Properties predicted by machine learning (not simulated directly).

With ML-r2SCAN+rVV10, we obtain for Cmcm Gd3NbO7(100) on Fm-3m NiSi2(111) (remark: this method failed a lab check) an interface separation energy of 1.6 J/m².

With ML-r2SCAN+rVV10, we obtain for Pnma CaZrO3(001) on F-43m AlP(110) (remark: this method failed a lab check) an interface separation energy of 1.9 J/m².

With ML-r2SCAN+rVV10, we obtain for P63/m LaBr3(10-10) on Pnma GeSe(100) (remark: this method failed a lab check) an interface separation energy of 0.1 J/m².

Calculations on cubic LaPb₃(110)/cubic KHgF₃(100) with ML-r2SCAN+rVV10 (remark: this method failed a lab check) yield an interface separation energy of 3.1 J/m².

Calculations on Fm-3m HfC(100) on Fm-3m Yb(100) with ML-r2SCAN+rVV10 (remark: this method failed a lab check) yield an interface separation energy of 1.9 J/m².

With ML-r2SCAN+rVV10, we obtain for orthorhombic Sr₃Sn₂O₇(100)/monoclinic ScAl₃N₄(010) [wurtzite (11-20)] (remark: this method failed a lab check) an interface separation energy of 1.9 J/m².

With ML-r2SCAN+rVV10, we obtain for zinc-blende AlSb(111)B/hexagonal AcBr₃(10-10) (remark: this method failed a lab check) an interface separation energy of 0.4 J/m².

Calculations on ferroelectric orthorhombic ZrO₂(100)/monoclinic SrBi₂O₄(100) with ML-r2SCAN+rVV10 (remark: this method failed a lab check) yield an interface separation energy of 0.7 J/m².

Calculations on tetragonal PdHg(101)/orthorhombic SrHfO₃(010) with ML-r2SCAN+rVV10 (remark: this method failed a lab check) yield an interface separation energy of 1.0 J/m².

With ML-r2SCAN+rVV10, we obtain for F-43m NbFeSb(110) on R-3m Bi2Se3(0001) (remark: this method failed a lab check) an interface separation energy of 1.5 J/m².

Calculations on Fd-3m ZrMo2(100) on R3m Ga3PO7(11-20) with ML-r2SCAN+rVV10 (remark: this method failed a lab check) yield an interface separation energy of 3.8 J/m².

Calculations on P4/mmm TiAl(001) on I41/amd ZrSiO4(100) with ML-r2SCAN+rVV10 (remark: this method failed a lab check) yield an interface separation energy of 2.2 J/m².

With ML-r2SCAN+rVV10, we obtain for trigonal ZrS₂(0001)/CaCu5-type ThIr₅(0001), coincidence cell 2 (remark: this method failed a lab check) an interface separation energy of 2.0 J/m².

Calculations on trigonal Co₂AlSi₂(0001)/orthorhombic MgTe₂O₅(010), coincidence cell 2 with ML-r2SCAN+rVV10 (remark: this method failed a lab check) yield an interface separation energy of 1.3 J/m².

Calculations on cubic Cu₃TaS₄(110)/cubic Ge(100) with ML-r2SCAN+rVV10 (remark: this method failed a lab check) yield an interface separation energy of 0.9 J/m².

Calculations on cubic TmMg(100)/fcc Rh(100) with ML-r2SCAN+rVV10 (remark: this method failed a lab check) yield an interface separation energy of 5.0 J/m².

Calculations on Pa-3 CoS2(100) on P6/mmm SrPd5(10-10) with ML-r2SCAN+rVV10 (remark: this method failed a lab check) yield an interface separation energy of 1.9 J/m².

Calculations on tetragonal Sn(101)/tetragonal NbP(001) with ML-r2SCAN+rVV10 (remark: this method failed a lab check) yield an interface separation energy of 3.1 J/m².

Calculations on Pa-3 MgTe2(100) on P-4m2 AlInAs2(001) [zincblende (100)] with ML-r2SCAN+rVV10 (remark: this method failed a lab check) yield an interface separation energy of 0.6 J/m².

Calculations on hexagonal Mg(0001)/rock-salt SrPo(100) with ML-r2SCAN+rVV10 (remark: this method failed a lab check) yield an interface separation energy of 0.5 J/m².

Calculations on pyrochlore Ca₂Ta₂O₇(110)/CaFe2O4-type SrY₂O₄(001) with ML-r2SCAN+rVV10 (remark: this method failed a lab check) yield an interface separation energy of 1.3 J/m².

Calculations on bcc Ta(111)/orthorhombic LaOS(110) with ML-r2SCAN+rVV10 (remark: this method failed a lab check) yield an interface separation energy of 3.1 J/m².

Calculations on AlB2-type YSi₂(10-10)/tetragonal BaCu₂O₂(001) with ML-r2SCAN+rVV10 (remark: this method failed a lab check) yield an interface separation energy of 1.7 J/m².

Calculations on B2 PrMg(110)/fcc Au(111) with ML-r2SCAN+rVV10 (remark: this method failed a lab check) yield an interface separation energy of 2.9 J/m².